Surrogate-model predictions

Formula; Method; Remark; Result
LaSn₃(110) (Pm3̄m)/RhTe(101̄0) (P6₃/mmc) interface; ML-r2SCAN+rVV10; -; work per unit area to separate the interface into two free surfaces 1.4 J/m^2
ScPt(110) (Pm3̄m)/AlP(110) (F4̄3m) interface; ML-r2SCAN+rVV10; this method failed a lab check: work of separation; work per unit area to separate the interface into two free surfaces 1.8 J/m^2
PrPt₂(100) (Fd3̄m)/Cr₃C₂(001) (Pnma) interface; ML-r2SCAN+rVV10; -; work per unit area to separate the interface into two free surfaces 3.9 J/m^2
V₂C(110) (Pbcn)/InGaAs₂(100) (P4̄m2) [zincblende (110)] interface; ML-r2SCAN+rVV10; this method failed a lab check: work of separation; work per unit area to separate the interface into two free surfaces 3.5 J/m^2
CoSn₂(100) (I4/mcm)/PtTe₂(0001) (P3̄m1) interface; ML-r2SCAN+rVV10; -; work per unit area to separate the interface into two free surfaces 0.7 J/m^2
ScB₁₂(111) (Fm3̄m)/VH₂(111) (Fm3̄m) interface; ML-r2SCAN+rVV10; -; work per unit area to separate the interface into two free surfaces 4.9 J/m^2
TiRu(111) (Pm3̄m)/VB(001) (Cmcm) interface; ML-r2SCAN+rVV10; -; work per unit area to separate the interface into two free surfaces 5.1 J/m^2
Ag(110) (Fm3̄m)/LaRh(010) (Cmcm) interface; ML-r2SCAN+rVV10; -; work per unit area to separate the interface into two free surfaces 2.1 J/m^2
WS₂(0001) (P6₃/mmc)/MgI₂(0001) (P3̄m1) interface; ML-r2SCAN+rVV10; -; work per unit area to separate the interface into two free surfaces 0.2 J/m^2
Al(111) (Fm3̄m)/Yb(111) (Fm3̄m) interface; ML-r2SCAN+rVV10; -; work per unit area to separate the interface into two free surfaces 2 J/m^2
BaPd(010) (Cmcm)/CoSi₂(110) (Fm3̄m) interface; ML-r2SCAN+rVV10; -; work per unit area to separate the interface into two free surfaces 1.6 J/m^2
V₃Sb(110) (Pm3̄n)/NbC(100) (Fm3̄m) interface; ML-r2SCAN+rVV10; -; work per unit area to separate the interface into two free surfaces 4.1 J/m^2
TiRu(100) (Pm3̄m)/ZnTe(100) (F4̄3m) interface; ML-r2SCAN+rVV10; this method failed a lab check: work of separation; work per unit area to separate the interface into two free surfaces 2.1 J/m^2
HfIr₃(111) (Pm3̄m)/LaMg(111) (Pm3̄m) interface; ML-r2SCAN+rVV10; -; work per unit area to separate the interface into two free surfaces 3.8 J/m^2
AlTi₄N₃(0001) (P6₃/mmc)/PdHg(110) (P4/mmm) interface; ML-r2SCAN+rVV10; -; work per unit area to separate the interface into two free surfaces 3.6 J/m^2
YSi₂(101̄1) (P6/mmm)/Cu(111) (Fm3̄m) interface; ML-r2SCAN+rVV10; -; work per unit area to separate the interface into two free surfaces 2.4 J/m^2
PdSi(011) (Pnma)/Ca₅P₃O₁₂F(112̄0) (P6₃/m) interface; ML-r2SCAN+rVV10; this method failed a lab check: work of separation; work per unit area to separate the interface into two free surfaces 1.1 J/m^2
P63/mmc Tc(10-11) on Fd-3m ScNi2(110); ML-r2SCAN+rVV10; -; work per unit area to separate the interface into two free surfaces 4.6 J/m^2
TbHg(100) (Pm3̄m)/CuAl₂(211) (I4/mcm) interface; ML-r2SCAN+rVV10; -; work per unit area to separate the interface into two free surfaces 2.7 J/m^2
BaCu₂O₂(100) (I4₁/amd)/BeTe(110) (F4̄3m) interface; ML-r2SCAN+rVV10; -; work per unit area to separate the interface into two free surfaces 0.5 J/m^2
BaSO₄(100)–Pb(001) interface; ML-r2SCAN+rVV10; this method failed a lab check: a work of adhesion's change between two substrates; reversible work per unit area to separate the interface into two free surfaces 0.4 J/m^2
Fm-3m NdSe(100) on P63/mmc MoTe2(0001); ML-r2SCAN+rVV10; this method failed a lab check: work of separation; work per unit area to separate the interface into two free surfaces 0.6 J/m^2
Pd(110) (Fm3̄m)/CsICl₂(011̄2) (R3̄m) interface; ML-r2SCAN+rVV10; this method failed a lab check: work of separation; work per unit area to separate the interface into two free surfaces 1.2 J/m^2
Ta₂C(011̄1) (P3̄m1)/LaPd₃(100) (Pm3̄m) interface; ML-r2SCAN+rVV10; -; work per unit area to separate the interface into two free surfaces 3.8 J/m^2
Co₂AlSi₂(011̄1) (P3̄m1)/PtIn₂(110) (Fm3̄m) interface; ML-r2SCAN+rVV10; -; work per unit area to separate the interface into two free surfaces 2.1 J/m^2
F-43m NiMnSb(111) on P-31m SrSb2O6(11-20); ML-r2SCAN+rVV10; this method failed a lab check: work of separation; work per unit area to separate the interface into two free surfaces 3.1 J/m^2
VC(110)–Rh(001) interface; ML-r2SCAN+rVV10; this method has passed no lab check, and failed one on pairs that react; reversible work per unit area to separate the interface into two free surfaces 5.2 J/m^2
TiSi₂(021) (Cmcm)/GeTe(112̄0) (R3m) interface; ML-r2SCAN+rVV10; this method failed a lab check: work of separation; work per unit area to separate the interface into two free surfaces 1 J/m^2
Mo(100) (Im3̄m)/SrSn(111) (Cmcm) interface; ML-r2SCAN+rVV10; -; work per unit area to separate the interface into two free surfaces 2.2 J/m^2
TlInTe₂(211) (I4/mcm)/InSe(0001) (P6₃/mmc) interface; ML-r2SCAN+rVV10; -; work per unit area to separate the interface into two free surfaces 0.2 J/m^2
ZrB₁₂(100) (Fm3̄m)/BiGaO₃(001) (Pcca) interface; ML-r2SCAN+rVV10; this method failed a lab check: work of separation; work per unit area to separate the interface into two free surfaces 1.9 J/m^2
CoSi(110) (P2₁3)/NdMg₂(110) (Fd3̄m) interface; ML-r2SCAN+rVV10; -; work per unit area to separate the interface into two free surfaces 2.9 J/m^2